Estimates, from a fitted model

Columns: ML-estimated formation enthalpy [eV/atom]; ML-estimated bulk modulus [GPa]
K8FeSO8 (P21/c) | -1.9 37
Cl6Cs2KY (Fm-3m, cubic) | -2.5 18
Ca2Zr3Ge3Cl4O16 | -2.5 73
LuRhSe3 | -1.2 90
MoF2 | -2.2 57
NbAl0.6Cu1.4 (P63/mmc) | -0.23 170
Hf5Zn3 | -0.23 110
Zr5In3 | -0.42 100
OPZn | -1.2 80
Ni4Au (Immm) | 0.00 180
sodium hafnate | -2.9 90
Mo4Si | -0.25 260
Bi3Br8NbS3 | -0.74 20
LiAlH2CO5 | -2.1 44
C2CaTa | -0.44 170
Pd2Yb3 (P-3m1, trigonal) | -0.73 57